Compound	Space group	System	Method	Result
(001)-oriented orthorhombic Rh3Au4Y2 surface	#64	-	ML-DFT (r2SCAN)	surface energy 1.4 J m⁻²
(010)-oriented monoclinic Li3Ba2FrCO9 surface	#14	from the bulk band edges	ML-hybrid DFT (HSE06)	E_vac − E_VBM 5.0 eV